{"formula": "Cu₄ZnAl(101) surface", "sg": "Pmmn", "xc": "ML-RPBE", "DFT-RPBE adsorption energy E_ads of N [eV]": 0.74}
{"formula": "R-3 BiI₃ (0001) on top of Fd-3m YNi₂ (110), fit 4", "xc": "ML-r2SCAN+rVV10", "remark": "this method failed a lab check", "interfacial work of separation [J/m^2]": 1.71}
{"formula": "C₁₂H₂₀N₂OSi", "sg": "P2₁", "xc": "ML-r2SCAN+rVV10", "hole eff. mass [m0]": 9.7}
{"formula": "Co3Pt on amorphous HfO2 with 7 O/nm² between them", "xc": "ML-r²SCAN", "remark": "a learned potential made the glass; this method failed a lab check", "EWF [eV]": 5.54}
{"formula": "KHS", "sg": "Pbca", "case": "(011) surface", "xc": "ML-r2SCAN+rVV10", "IP [eV]": 4.68}
{"formula": "MgSc₄BiSe₂S₂(310) surface", "sg": "I4/m", "xc": "ML-r2SCAN+rVV10", "workfunction [eV]": 3.24}
{"formula": "Os2Ru5GaB2", "sg": "P4/mbm", "xc": "ML-r²SCAN", "ΔE_f [eV per atom]": -0.17}
{"formula": "NiPt₄Pd", "sg": "P4/mmm", "xc": "ML-r²SCAN", "incompressibility [GPa]": 243}
{"formula": "Sc2Pt", "sg": "Pnma", "case": "(101) surface", "xc": "ML-PBEsol", "workfunction [eV]": 3.40}
{"formula": "RbBiGeS₄", "sg": "P2₁/c", "xc": "ML-HSE06", "estimated bandgap energy [eV]": 2.69}
{"formula": "Co₂As₂O₇", "sg": "P2₁/c", "case": "neutral Vac_O, O-rich chemical potentials", "xc": "ML-r2SCAN+U", "E_f [eV]": 1.96}
{"formula": "F-43m AlAs (110)/P-4m2 AlInAs₂ (001) [zincblende (100)] interface", "xc": "ML-r2SCAN+rVV10 with HSE06 band edges", "ΔE_v (AlAs relative to AlInAs₂) [eV]": -0.52}
{"formula": "Sr₂NF", "sg": "Fd-3m", "case": "Vac_F", "xc": "ML-HSE06", "remark": "further charges may be stable", "(+1/0) level relative to the valence band maximum [eV]": 0.97}
{"formula": "Li₂KSb", "sg": "Fm-3m", "xc": "ML-r²SCAN", "ΔE_f [eV per atom]": -0.68}
{"formula": "SbSr on amorphous SiO2", "xc": "ML-r²SCAN", "remark": "a learned potential made the glass; this method failed a lab check", "EWF [eV]": 3.14}
{"formula": "diamond (100)/CaGe₂ interface", "xc": "ML-r²SCAN", "γ_int [J/m^2]": 3.82}
{"formula": "Se in the Al matrix (T = 400 K)", "xc": "ML-r²SCAN", "segregation free energy at grain boundaries (ΔF_seg) [eV]": -0.94}
{"formula": "Hf", "sg": "P6/mmm", "case": "dilute Zn solute", "xc": "ML-r²SCAN", "enthalpy of solution from the pure element [eV]": 0.07}
{"formula": "K (110) on a calcite-type MgCO₃ (10−14) substrate", "xc": "ML-r2SCAN+rVV10 with HSE06 band edges", "Schottky barrier Φ_n [eV]": 1.08}
{"formula": "MgCaO₂", "sg": "Cm", "case": "Mg_Ca, at the allowed chemical potentials that minimize its formation energy", "xc": "ML-r2SCAN with HSE06 band edges", "remark": "further charges may be stable", "defect formation energy at mid-gap [eV]": 0.32}
{"formula": "Na (110) on a Mo-terminated tungsten carbide-type MoC (0001) substrate", "xc": "ML-r2SCAN+rVV10", "remark": "this method failed a lab check", "interfacial work of separation [J/m^2]": 1.30}
{"formula": "In₂Ni₃WO₉", "sg": "P2₁2₁2₁", "xc": "ML-r2SCAN+U", "electron band mass [m0]": 1.65}
{"formula": "R32 Ni₃Se₂ (01-12) on top of F-43m InP (100), fit 2", "xc": "ML-r2SCAN+rVV10", "remark": "this method failed a lab check", "interfacial work of separation [J/m^2]": 1.47}
{"formula": "BeSb₂O₆", "sg": "P4₂/mnm", "xc": "ML-HSE06", "estimated bandgap energy [eV]": 3.49}